{"formula": "GdNa3Cl6", "sg": "R3", "xc": "ML-r2SCAN+rVV10", "formation energy per atom [eV/atom]": -2.35}
{"formula": "Pb5Rh", "sg": "C2/m", "xc": "ML-r2SCAN+rVV10", "formation energy per atom [eV/atom]": -0.05}